compound  theory  remark  ρ [g cm⁻³]
melt-quenched amorphous Si26As22Se52  ML-r²SCAN+rVV10  a learned potential made the glass  3.58